Estimated by a model fitted to DFT

When Pm-3m NdB6(111) on Pnnm FeP2(001) is calculated with ML-r2SCAN+rVV10 (remark: this method failed a lab check: work of separation), the work of interfacial separation is 2.15 J/m2. When the tetragonal TiGa3(101)/monoclinic Nb2O5(111) interface is calculated with ML-r2SCAN+rVV10 (remark: this method failed a lab check: work of separation), the work of interfacial separation is 1.21 J/m2. We ran ML-r2SCAN+rVV10 on the tetragonal TaAs(001)/orthorhombic SrZnO2(001) interface (remark: this method failed a lab check: work of separation) and found that its work of interfacial separation is 2.61 J/m2. We ran ML-r2SCAN+rVV10 on Ce(001) on Ga2O3(0001) (corundum structure) (remark: this method failed a lab check: a work of adhesion's change between two substrates) and found that its work of separation (WoS) is 2.61 J/m2. When Pnma Pd3B(001) on Pm-3m ZrRh3(110) is calculated with ML-r2SCAN+rVV10, the work of interfacial separation is 3.97 J/m2. When Cm ScAl3N4(010) [wurtzite (11-20)] on Fm-3m KH(110) is calculated with ML-r2SCAN+rVV10, the work of interfacial separation is 1.09 J/m2. When the cubic LaSe(100)/tetragonal PaAs2(001) interface is calculated with ML-r2SCAN+rVV10, the work of interfacial separation is 1.17 J/m2. When a film of Ir(001) on Mo2C(111) is calculated with ML-r2SCAN+rVV10 (remark: this method has passed no lab check, and failed one on pairs that react), the work of separation (WoS) is 4.63 J/m2. When the cubic HfRu(110)/cubic Co2MnGa(110) interface is calculated with ML-r2SCAN+rVV10, the work of interfacial separation is 4.43 J/m2. We ran ML-r2SCAN+rVV10 on the hexagonal YCu5(10-10)/monoclinic BiVO4(010) interface (remark: this method failed a lab check: work of separation) and found that its work of interfacial separation is 2.1 J/m2. When the rhombohedral LaCuO3(10-14)/orthorhombic LaGaO3(100) interface is calculated with ML-r2SCAN+rVV10 (remark: this method failed a lab check: work of separation), the work of interfacial separation is 2.71 J/m2. When Cmcm TiSi2(010) on R32 Ni3Se2(01-12) is calculated with ML-r2SCAN+rVV10, the work of interfacial separation is 2.3 J/m2. When P4/nmm NaMgAs(101) on Ima2 Sr2In2O5(100) is calculated with ML-r2SCAN+rVV10, the work of interfacial separation is 2.62 J/m2. We ran ML-r2SCAN+rVV10 on the cubic KBr(100)/cubic RbH(100) interface and found that its work of interfacial separation is 0.18 J/m2. We ran ML-r2SCAN+rVV10 on the cubic YIr2(100)/tetragonal ZrO2(001) interface (remark: this method failed a lab check: work of separation) and found that its work of interfacial separation is 2.22 J/m2. We ran ML-r2SCAN+rVV10 on the orthorhombic Cr3C2(001)/CsCl-type TbZn(110) interface and found that its work of interfacial separation is 3.48 J/m2.